formula & functional & remark & ideal work of separation [J m-2] \\
\hline
Nb(110) on B-ended NbB2(0001) (aluminium diboride structure) & ML-r²SCAN+rVV10 & this method failed a lab check & 5.88 \\
SrO(110) covered by CuAu(101) & ML-r²SCAN+rVV10 & this method failed a lab check & 1.27 \\
LiGaO$_{2}$(010) covered by RuAl(110) & ML-r²SCAN+rVV10 & this method failed a lab check & 1.61 \\
Cu3Au(111) on Zr-ended SrZrO3(101) (orthorhombic perovskite structure) & ML-r²SCAN+rVV10 & this method failed a lab check & 1.16 \\
Pb(001) on YF3(001) (β-YF3 structure) & ML-r²SCAN+rVV10 & this method failed a lab check & 0.36 \\
Os(0001) on Sn-ended Ti2SnC(0001) (211 MAX structure) & ML-r²SCAN+rVV10 & this method failed a lab check & 3.44 \\
Al-ended Ti$_{2}$AlN(0001) covered by CuPd(110) & ML-r²SCAN+rVV10 & this method failed a lab check & 3.97 \\
Al-ended V$_{2}$AlC(0001) covered by Y(0001) & ML-r²SCAN+rVV10 & this method failed a lab check & 2.72 \\
anatase-type TiO$_{2}$(001) covered by Pt(111) & ML-r²SCAN+rVV10 & this method failed a lab check & 1.19 \\
Ga(010) on LiYF4(112) (scheelite structure) & ML-r²SCAN+rVV10 & this method failed a lab check & 0.32 \\
Rh(111) on SrF2(111) (fluorite structure) & ML-r²SCAN+rVV10 & this method failed a lab check & 0.58 \\
corundum-type Ga$_{2}$O$_{3}$(11−20) covered by Re(0001) & ML-r²SCAN+rVV10 & this method failed a lab check & 2.10 \\